Estimates for ideal, clean interfaces

* I-42m V3S(100) on Fm-3m Li3Sb(100): ML-predicted r2SCAN+rVV10 (remark: this method failed a lab check: work of separation) interfacial work of separation 2 J/m2